Estimates, from a fitted model

# ML-estimated thermal conductivity [W/(m K)]; ML-estimated Debye temperature Θ_D [K]; ML-estimated Young's modulus E [gigapascals]; ML-estimated bulk modulus B [GPa]
N0.96As0.04 = 1.52 138 6.5 4.45
KYSe9Te2Bi6 = 0.58 170 46.5 38.0
ScH6BrO4 = 1.71 326 33.3 27.2
orthorhombic Li0.92Cs0.08InS2 (Pna21) = 4.28 279 44.6 39.4
NaBiTeO = 0.95 175 44.0 39.2
Cs3In2Br9 = 0.444 118 16.0 11.8
Cu3Se2O9 = 3.01 336 73 47.0
V4GeSb2 (I4/mcm) = 3.07 322 146 96